{"compound": "Ta3Zn on amorphous SiO2", "method": "ML-DFT (r2SCAN)", "remark": "a learned potential made the glass; this method failed a lab check", "effective work function [eV]": 4.03}
{"compound": "Al3Mg on amorphous ZrO2", "method": "ML-DFT (r2SCAN)", "remark": "a learned potential made the glass; this method failed a lab check", "effective work function [eV]": 3.58}
{"compound": "crystalline Sc3Au on top of a-ZrO2", "method": "ML-DFT (r2SCAN)", "remark": "a learned potential made the glass; this method failed a lab check", "effective work function [eV]": 3.51}
{"compound": "Au3Zn on top of a-SiO2", "method": "ML-DFT (r2SCAN)", "remark": "a learned potential made the glass; this method failed a lab check", "effective work function [eV]": 4.42}